Surrogate-model predictions

{"formula": "VN(001) covered by Mg(0001)", "xc": "ML-predicted r2SCAN+rVV10", "remark": "this method has passed no lab check, and failed one on pairs that react", "interfacial cleavage energy [J m⁻²]": 1.5}